Zr₂ZnC [P6₃/mmc] by ML-r2SCAN → magnetic moment per atom 0.001 Bohr magnetons per atom
LiAgGa2O4 [P-3m1] by ML-r²SCANh, of the electrons alone, at long wavelengths → birefringence Δn 0.086
MnIrBe2 [Fm-3m] by ML-r2SCAN → elastic modulus (E) 264 GPa
Nb₆Sc₂S [P6̄2m] by ML-r2SCAN → resistivity–mean free path product along the best axis 13.4 ×10⁻¹⁶ Ω m²
CaPdGa₅ [P4/mmm] by ML-r2SCAN → reflectivity at 450 nm 68.2 %
Ag₂MgSiSe₂S₂ [Fmm2], evaluated at temperature T = 300 K by ML-r2SCAN → phonon frequency below which 50% of the heat is carried 41.1 cm^-1
Mo₈H₁₂N₆O₃ [P1̄] by ML-r²SCAN with spin–orbit coupling → conduction-electron spin splitting 0.0 meV
FrCu₂AuTe₂ [C2/m] by ML-r²SCAN+rVV10 → predicted lowest direct energy gap with spin–orbit effects 1.02 eV
ordered MnSn₀.₅Ge₀.₅ [P6̄m2] by ML-r2SCAN → maximum local moment m_max 3.49 μB
ordered Cs₀.₂₅Na₀.₇₅I [Cmmm] by ML-r²SCAN+rVV10 shifted to the HSE06 gap → static refractive index n(0) 1.80
Zn10Ni2Sn2Pt2Au [C2/m] by ML-r2SCAN → energy of the lowest plasmon mode 13.2 eV
Cs₂MnSnO₄ [Pmn2₁], evaluated at temperature T = 300 K by ML-r2SCAN → phonon thermal diffusivity 0.68 mm²/s
Na₂MnCl₄ [Pnma] by ML-r²SCAN+U → specific isochoric heat capacity cv at T = 298 K 0.677 J/g·K
Ba₈RhAu₂Zn [P2/m] by ML-r2SCAN → cohesive energy with SOC 2.84 eV atom⁻¹
Sr2NiSeO6 [P21/c] by ML-r²SCAN+U shifted to the HSE06 gap → Abbe value 26.3
Fe₄Mo₂O₉ [P3̄c1] by ML-r²SCAN+U → energy of the lowest non-ferromagnetic order relative to the ferromagnetic state -194 meV per magnetic atom
Pt₂SeS₂O [P2₁/m] by ML-r²SCAN with spin–orbit coupling → valence-band linear Rashba/Dresselhaus spin-splitting coefficient 0.0000 eV Å
Cs2TlAlO3 [Cmme] by ML-r2SCAN → specific isochoric heat capacity cv at T = 298 K 0.271 J/g·K
CuSnTeO₆ [P3̄1c] by ML-r²SCAN+U → magnetic ordering temperature in the mean-field approximation 22.2 K
La6CO2N3 [C2/m] by ML-r2SCAN → E_coh per atom 6.20 eV atom⁻¹
Ce₆Ge₃I₅ [Cmcm] by ML-r²SCAN+rVV10 → universal anisotropy index A^U 1.24
La₈Ga₂Al [C2/m] by ML-r2SCAN → opaque-surface solar absorptance α_sol 34.4 %
BaPdSb₂ [P4/mnc] by ML-r²SCAN+rVV10 → elastic constant C44 25.6 GPa
Sc6Ta2C7 [C2/m] by ML-r2SCAN → theoretical density 6.04 g/cc